Estimated by a model fitted to DFT

According to surrogate HSE06, a nearest-neighbor pair of Lu replacing a Hf atom and an As atom occupying a Hf site in monoclinic HfO2 has a complex binding energy for total charge +1 of 0.43 eV.

At the ML-predicted HSE06 level, a nearest-neighbor pair of a nickel atom at an interstitial site and lanthanum at an indium site in bixbyite In2O3 shows a binding energy (positive if they attract) (La_In(0) + Ni_i(+2) → La_In–Ni_i(+2)) of 0.14 eV.

According to estimated HSE06, the first-neighbour pair formed by the N interstitial and W substituting for Hf in HfZrO4 (Pc) (an ordered alloy) has an energy gain upon W_Hf(-1) + N_i(-1) → W_Hf–N_i(-2) of 0.26 eV.

According to surrogate HSE06, the Nb_Ga-Zn_Ga complex in monoclinic Ga2O3 has a pair binding energy (Nb_Ga(+1) + Zn_Ga(-1) → Nb_Ga–Zn_Ga(0)) of 0.58 eV.